ML estimates for materials that may not exist (not first-principles results)

* Ga9Al7O24 (No. 1): ML-r2SCAN direction-averaged phonon thermal conductivity of the isotopically pure crystal at room temperature from the Boltzmann transport equation with r2SCAN 13.2 W/mK
* ZrTiSn4O8 (No. 129): ML-r2SCAN+rVV10 estimated band gap 1.25 eV
* 3C-SiC/a-Nd0.7Ti0.3O1.65 interface: ML-r2SCAN with hybrid band edges (remark: a learned potential made the glass; this method failed a lab check; 4f levels left out) conduction band offset (CBO, barrier for electrons) 2.52 eV
* amorphous Pb54Sc46 oxide: ML-r2SCAN+rVV10 (remark: a learned potential made the glass) formation energy -2.46 eV atom⁻¹
* Ba7Gd6Nb2O21 (No. 8): ML-r2SCAN and HSE06 ε(0) 34.6
* Ag2HgSiS4(101) (No. 121), from the bulk band edges: ML-HSE06 ionization potential (IP) 6.13 eV
* silicon (Si) (No. 63), niobium substitutional (NbSi): an ML model of the study of a defect (r2SCAN, against HSE06's band edges) (remark: further charges may be stable) defect formation enthalpy at mid-gap EF under the growth conditions most favourable to the defect 4.02 eV
* Rb2W3O10 (No. 15), neutral oxygen-site vacancy (VO), in the oxygen-rich limit: ML-r2SCAN formation energy E_f 4.46 eV